Estimates from a network trained on simulations for known or invented materials (not first-principles results).

NpAl6BiTe9S6 (space group C222); ML-r2SCAN+rVV10 and r2SCAN; strongest infrared line's intensity 1383 km/mol
Nb2 O11 Sr6 (space group #1); ML-r2SCAN; strongest infrared line's intensity 1632 km/mol